The following values are all machine-learning estimates of the named functional's results, rather than calculations or measurements. Some random noise has been added.

Question: For the Auᵢ–Liᵢ pair in cubic In₂O₃, what is the association energy (energy cost of separating the pair) for neutral pair from neutral constituents in ML-predicted HSE06? Answer: 0.97 eV.
Going by ML-predicted r2SCAN, the interfacial dopant segregation energy for an extra Mn atom between lattice sites at the interface of ZrOs on Si (001) (remark: an idealized interface) should be -2.10 eV.
At the ML-predicted HSE06 level, the binding energy (neutral defects, positive means attraction) for the complex formed by Te incorporated on the N sublattice and a Mn interstitial in beta-Si$_3$N$_4$ is about -0.06 eV.
ML-predicted HSE06 incremental interstitial binding energy for a single Nb interstitial bound to a dopant-vacancy complex of composition Sn3V in diamond-cubic Ge (remark: all defects neutral): 2.33 eV.
The value we adopt for the ML-predicted r2SCAN interfacial segregation energy of an interstitial Cr atom at the interface that Si (001) forms with AuCu3 (remark: an idealized interface) is -1.10 eV.
The ML-predicted r2SCAN prediction for the interfacial dopant segregation energy of one Al atom in an interstitial position at the Ge (001) face beneath a layer of Ni3Ge (remark: an idealized interface) is -3.0 eV.
The ML-predicted HSE06 attachment energy (one extra neutral interstitial joining a neutral cluster, positive if bound) for an interstitial Sc atom bound to a vacancy whose nearest neighbours include one S in silicon is 2.9 eV.
Result for the Mo (110)/CrB-structured NbB (010) interface after the addition of O impurities at 1.2e15 cm⁻² (remark: this method has passed no lab check, and failed one on pairs that react), ML-predicted r2SCAN+rVV10 level, film-substrate work of separation (including relaxation, with the impurity remaining on the surface where it is more stable): about 3.8 J/m2.
What does ML-predicted r2SCAN give for the relaxed interfacial work of separation of a layer of Os (0001) on a substrate of Co2Si-structured Ni2Si (210) with Cl at 0.89 monolayer coverage sandwiched between them (remark: not checked against measurements)? 1.5 J/m2.
System: the (Te<sub>C</sub>–Ta<sub>i</sub>) defect complex in 4H-SiC; functional: ML-predicted HSE06; pair binding energy for neutral pair from neutral constituents (> 0 is attractive): about 0.0 eV.
Going by ML-predicted HSE06, the pair binding energy for neutral defects (isolated defects minus complex) for the complex formed by a substitutional Ag atom and a substitutional Fe atom in diamond-cubic Ge should be 0.2 eV.
For a system consisting of the Zn_i defect placed at the Pt2Ge-on-Si (111) interface (remark: an idealized interface), the ML-predicted r2SCAN segregation energy per atom (most stable interface position minus a position inside the semiconductor) is about -2.6 eV.
Modelling a pair made of the tungsten interstitial and the copper interstitial in 3C-silicon carbide (F-43m, cubic) with ML-predicted HSE06, one finds that the binding energy (positive if they attract) (between neutral defects) is 1.86 eV.
